- Sr7CaSc4Ni4O24 in P42/mmc: ML-DFT (r2SCAN) √⟨v_F²⟩ 2.21 ×10⁵ m/s
- Hf14H14Br2NbO4 in R3c: ML-r2SCAN+rVV10 magnetization M 0.001 μB/atom
- La5Mg2Zn10Au5 in P-3m1: ML-DFT (r2SCAN) vibrational Helmholtz free energy at 298 K -55 meV/atom
- Cu3ZnF8 in Cm: ML-r2SCAN+U maximum local magnetic moment 0.79 μB